Machine-learning estimates, not calculations

## Ti₂O(0001) deposited on YPO₄(110)
estimated r2SCAN+rVV10 results
remark: this method failed a lab check: work of separation
work of separation: 2.05 J/m²

## Sn₂S₃(001) deposited on PbCl₂(001)
estimated r2SCAN+rVV10 results
work of separation: 0.25 J/m²

## BaGeF₆(011̄2) deposited on Rb₂SnCl₆(110)
estimated r2SCAN+rVV10 results
work of separation: 0.31 J/m²

## Pnma IrGe(011) on P63/mmc Ti2InN(0001)
estimated r2SCAN+rVV10 results
work of separation: 4.39 J/m²

## V(110) on top of Ti-terminated CaTiO₃(010)
estimated r2SCAN+rVV10 results
remark: this method failed a lab check: a work of adhesion's change between two substrates
work of separation: 2.82 J/m²

## hexagonal Co(0001) deposited on CaS(100)
estimated r2SCAN+rVV10 results
remark: this method failed a lab check: work of separation
work of separation: 0.99 J/m²

## Im-3m Fe(110) on Pna21 CdP2(110)
estimated r2SCAN+rVV10 results
remark: this method failed a lab check: work of separation
work of separation: 2.42 J/m²

## Im-3m Mo(110) on Cmc21 Si2N2O(010)
estimated r2SCAN+rVV10 results
remark: this method failed a lab check: work of separation
work of separation: 2.69 J/m²

## Si(110) deposited on ScNiBi(110)
estimated r2SCAN+rVV10 results
work of separation: 2.18 J/m²

## hexagonal MoTe₂(0001) deposited on InGaAs₂(001) [zincblende (100)]
estimated r2SCAN+rVV10 results
work of separation: 0.31 J/m²

## Tl(0001) on top of WSi₂(001)
estimated r2SCAN+rVV10 results
remark: this method has passed no lab check, and failed one on pairs that react
work of separation: 1.52 J/m²

## TiSi₂(021) [Cmcm] deposited on Rh(111)
estimated r2SCAN+rVV10 results
work of separation: 4.68 J/m²

## TiSb₂(101) deposited on Ta₄N₅(100)
estimated r2SCAN+rVV10 results
work of separation: 2.11 J/m²

## Pm-3m PrB6(111) on P63/mmc Ti3AlC2(0001)
estimated r2SCAN+rVV10 results
work of separation: 3.7 J/m²

## NiAl(110) on RuSi(110) (caesium chloride structure)
estimated r2SCAN+rVV10 results
remark: this method has passed no lab check, and failed one on pairs that react
work of separation: 3.55 J/m²

## NbRh₃(110) deposited on Mo(110)
estimated r2SCAN+rVV10 results
work of separation: 5.04 J/m²

## Cu(110) deposited on RbSmO₂(0001)
estimated r2SCAN+rVV10 results
remark: this method failed a lab check: work of separation
work of separation: 0.44 J/m²

## P4/mmm TiAl(101) on Cmcm ZrSi2(001)
estimated r2SCAN+rVV10 results
work of separation: 3.11 J/m²

## Pm-3m TmIn3(110) on P4/nmm ZrSiS(001)
estimated r2SCAN+rVV10 results
work of separation: 1.08 J/m²

## P-62m Pt2Ge(10-10) on Fm-3m NiSi2(110)
estimated r2SCAN+rVV10 results
work of separation: 3.01 J/m²

## CuS₂(100) deposited on Pb₂O₃(101̄)
estimated r2SCAN+rVV10 results
remark: this method failed a lab check: work of separation
work of separation: 0.55 J/m²

## CuPd(110) on top of Si-terminated RuSi(111)
estimated r2SCAN+rVV10 results
remark: this method has passed no lab check, and failed one on pairs that react
work of separation: 3.69 J/m²

## TmIn₃(110) deposited on ZnSb₂O₆(100)
estimated r2SCAN+rVV10 results
remark: this method failed a lab check: work of separation
work of separation: 2.93 J/m²

## Pd₂B(101) deposited on AlPO₄(101̄0)
estimated r2SCAN+rVV10 results
remark: this method failed a lab check: work of separation
work of separation: 0.83 J/m²

## Al(111) on top of BeO(112̄0)
estimated r2SCAN+rVV10 results
remark: this method failed a lab check: a work of adhesion's change between two substrates
work of separation: 0.45 J/m²

## NiMnSb(110) deposited on Cu₂CdSiTe₄(110)
estimated r2SCAN+rVV10 results
remark: this method failed a lab check: work of separation
work of separation: 1.33 J/m²

## YbSi₂(101̄1) deposited on KNbO₃(010)
estimated r2SCAN+rVV10 results
remark: this method failed a lab check: work of separation
work of separation: 1.42 J/m²

## Li(110) on top of HfSiO₄(101)
estimated r2SCAN+rVV10 results
remark: this method failed a lab check: a work of adhesion's change between two substrates
work of separation: 1.86 J/m²

## HfSi₂(010) deposited on FeNi₃(111)
estimated r2SCAN+rVV10 results
work of separation: 4.65 J/m²

## Ca(001) on top of Sc-terminated ScB₂(0001)
estimated r2SCAN+rVV10 results
remark: this method has passed no lab check, and failed one on pairs that react
work of separation: 1.5 J/m²

## RuO₂(101) deposited on SrMg₂As₂(101̄1)
estimated r2SCAN+rVV10 results
remark: this method failed a lab check: work of separation
work of separation: 1.24 J/m²

## LaMg₃(111) deposited on NbIr₃(100)
estimated r2SCAN+rVV10 results
work of separation: 3.93 J/m²